{"formula": "SrTl2S4", "sg": "Ia-3", "xc": "ML-r2SCAN", "cohesive energy [eV/atom]": 3.32}
{"formula": "Y7Be2VCr14C16", "sg": "C2/m", "xc": "ML-r2SCAN", "cohesive energy [eV/atom]": 5.58}